Machine-learning estimates, not calculations

When the delafossite PtCoO2(0001)/ZrSi2-type HfGe2(021) interface is calculated with surrogate r2SCAN+rVV10, the W_sep is 4.83 J/m^2.
We ran surrogate r2SCAN+rVV10 on the cubic LaPt2(111)/hexagonal Co(0001) interface and found that its W_sep is 3.17 J/m^2.
We ran surrogate r2SCAN+rVV10 on the fcc Cu(110)/tetragonal Co2B(211) interface and found that its W_sep is 3.48 J/m^2.
We ran surrogate r2SCAN+rVV10 on the rhombohedral Ti2O3(01-12)/monoclinic InGa3N4(010) [wurtzite (11-20)] interface (remark: this method failed a lab check: work of separation) and found that its W_sep is 2.67 J/m^2.
When the hexagonal Sr(10-10)/orthorhombic Ir3Si4(100) interface is calculated with surrogate r2SCAN+rVV10, the W_sep is 2.3 J/m^2.
When Cmcm YGe(111) on P-3m1 CaMg2N2(0001) is calculated with surrogate r2SCAN+rVV10 (remark: this method failed a lab check: work of separation), the W_sep is 0.99 J/m^2.
When the β-Ta2N(10-10)/hexagonal NbSi2(10-11) interface is calculated with surrogate r2SCAN+rVV10, the W_sep is 3.89 J/m^2.
We ran surrogate r2SCAN+rVV10 on the TiO2(100) (P42/mnm)/cubic AgBr(100) interface and found that its W_sep is 0.34 J/m^2.
We ran surrogate r2SCAN+rVV10 on the orthorhombic YGe3(010)/tetragonal TiAl(101) interface and found that its W_sep is 3.44 J/m^2.
We ran surrogate r2SCAN+rVV10 on the cubic HfRu(110)/B2 TbMg(110) interface and found that its W_sep is 2.93 J/m^2.
We ran surrogate r2SCAN+rVV10 on the hexagonal Mg(0001)/tetragonal NbAs(103) interface and found that its W_sep is 1.61 J/m^2.
We ran surrogate r2SCAN+rVV10 on the oP10-CrB4(101)/tetragonal BaTiO3(100) interface (remark: this method failed a lab check: work of separation) and found that its W_sep is 1.83 J/m^2.
When the fcc Al(100)/cubic ZrIr3(111) interface is calculated with surrogate r2SCAN+rVV10, the W_sep is 4.54 J/m^2.
When the hexagonal MnSb(10-10)/L21 Co2FeAl(110) interface is calculated with surrogate r2SCAN+rVV10, the W_sep is 2.86 J/m^2.
We ran surrogate r2SCAN+rVV10 on the cubic YZn(100)/hcp Lu(10-10) interface and found that its W_sep is 2.68 J/m^2.
We ran surrogate r2SCAN+rVV10 on the tetragonal HfO2(001)/PbFCl-type LaSF(001) interface and found that its W_sep is 1.05 J/m^2.
We ran surrogate r2SCAN+rVV10 on the monoclinic MoO2(100)/β-KBiS2(11-20) interface (remark: this method failed a lab check: work of separation) and found that its W_sep is 0.65 J/m^2.
When the tetragonal W5Si3(110)/hexagonal WC(11-20) interface is calculated with surrogate r2SCAN+rVV10, the W_sep is 4.81 J/m^2.
We ran surrogate r2SCAN+rVV10 on the Zr(0001)/B-terminated MoB2(0001) interface (remark: this method has passed no lab check, and failed one on pairs that react) and found that its W_sep is 5.79 J/m^2.
When the monoclinic TaSb2(20-1)/cubic NiAl(111) interface is calculated with surrogate r2SCAN+rVV10, the W_sep is 2.07 J/m^2.
When the hexagonal Ni3N(11-21)/tetragonal Nb21S8(110) interface is calculated with surrogate r2SCAN+rVV10, the W_sep is 4.47 J/m^2.
When the orthorhombic Cu2GeTe3(121)/hexagonal Co(0001) interface is calculated with surrogate r2SCAN+rVV10, the W_sep is 1.97 J/m^2.
We ran surrogate r2SCAN+rVV10 on Pm-3m PdCu3(100) on Pm-3m ErMg(110) and found that its W_sep is 3.38 J/m^2.
When the cubic YIr2(111)/fcc Cu(100) interface is calculated with surrogate r2SCAN+rVV10, the W_sep is 3.11 J/m^2.
We ran surrogate r2SCAN+rVV10 on the TiSi2(010) (Fddd)/orthorhombic RuGa2(001) interface (remark: this method failed a lab check: work of separation) and found that its W_sep is 3.17 J/m^2.
When the spinel ZnAl2S4(100)/cubic Y2Ti2O7(100) interface is calculated with surrogate r2SCAN+rVV10, the W_sep is 1.51 J/m^2.
We ran surrogate r2SCAN+rVV10 on the antifluorite Mg2Si(111)/cubic AlAs(110) interface and found that its W_sep is 0.77 J/m^2.
We ran surrogate r2SCAN+rVV10 on P63/mmc Nb4AlC3(0001) on Cmcm Nb2B3(010) and found that its W_sep is 4.21 J/m^2.
We ran surrogate r2SCAN+rVV10 on the NiAl(110)/WO3(001) interface (remark: this method failed a lab check: a work of adhesion's change between two substrates) and found that its W_sep is 1.16 J/m^2.
When the NaTl-type LiGa(111)/hexagonal SrAgP(10-12) interface is calculated with surrogate r2SCAN+rVV10 (remark: this method failed a lab check: work of separation), the W_sep is 1.06 J/m^2.
We ran surrogate r2SCAN+rVV10 on P42/nmc ZrO2(001) on Pnma SrCO3(101) and found that its W_sep is 0.9 J/m^2.
We ran surrogate r2SCAN+rVV10 on the tetragonal CuAu(001)/tetragonal WSi2(110) interface and found that its W_sep is 3.54 J/m^2.